Surrogate-model predictions

With ML-predicted r2SCAN+rVV10, we obtain for TaMoN(001) [P4/nmm] deposited on LuTaO4(010) [P2/c] (remark: this method failed a lab check: work of separation) a separation work of 1.03 J/m2.